# Approximate values from a learned model for real and hypothetical materials (not first-principles results)

formula, space group, theory, result
Sm4Gd2BrClO8, "P-1, No. 2", ML-r²SCAN, lattice vibrational free energy at 298 K 8 meV/atom
"Ge0.125Si0.875/Si heterojunction, pseudomorphic on Ge(001)", -, ML-HSE06 + SOC, estimated Eg(Si0.875Ge0.125) 0.49 eV
Sr5Li2Si3N8, "P4/ncc, No. 130", ML-r²SCAN, atomic volume 14 A^3/atom
Fe6Be2B, P-62m, ML-r²SCAN, longitudinal acoustic velocity 6.9 km/s
Sr4La2Ga3Ag8, "C2/m, No. 12", ML-r²SCAN, spin-orbit-corrected formation energy per atom -0.3 eV per atom
InCl2Br, P1, ML-r2SCAN+rVV10 shifted to the HSE06 gap, real part of the complex refractive index at 589 nm 2.0
AgTb(SO4)2, "R-3, No. 148", ML-r²SCAN, mh* (∥ c) 9 m₀
LaGaN2, P4/nmm, ML-r²SCAN, cohesive energy 5.1 eV per atom
ZnCdSn, F-43m, ML-r²SCAN, atomic volume 23 A^3/atom
Sr3Zn2Sb2As2, "C2/m, No. 12", ML-r2SCAN+rVV10, binding energy per atom relative to free atoms (SOC included) 3.2 eV per atom
BaInAlTeS3, P-1, ML-r2SCAN+rVV10, valence band DOS mass 1.8 m₀
Li5P3Au6O12F14, "P2/c, No. 13", ML-r²SCAN, valence band DOS mass 7 m₀
CsSb2F11, "R3m, No. 160", ML-r2SCAN shifted to the HSE06 gap, real part of the complex refractive index at 589 nm 1.4
LaMgAg2Zn, "Imm2, No. 44", ML-r²SCAN, max. plasma freq. 5.7 eV
GdSb(100)/HfMo2(111) interface, -, ML-r2SCAN+rVV10, shortest interfacial contact distance 2.8 Å
Mn2Rh9Mg, "P4/mmm, No. 123", ML-r²SCAN, product of bulk resistivity and mean free path (ρ0λ) along the optimal axis 9 ×10⁻¹⁶ Ω m²
SrIn8Ga8Ni6Au2, P-62m, ML-r²SCAN, width of the hyperbolic frequency range 0.00 eV
HfNiIrSn, "F222, No. 22", ML-r²SCAN, imaginary part of the interband dielectric function at 1.25 eV 27
Mn7(AsO4)6, "P-1, No. 2", ML-r2SCAN+U, atomic volume 12 A^3/atom
Sn2UI5Cl, "I4mm, No. 107", ML-r2SCAN+U, hole effective mass in the ab plane 2.1 m₀
Sr2YAgS4, "P2/m, No. 10", ML-r²SCAN, C12 37 GPa
Ca3Cu12FeSn16O48, "Cm, No. 8", ML-HSE06, energy advantage of parallel spin alignment over the best alternative arrangement -2 meV per magnetic atom
Ti2Pt2GaBi, "I-42d, No. 122", ML-r²SCAN, C66 62 GPa
CaCu3Sn2, "C2/m, No. 12", ML-r²SCAN, C33 111 GPa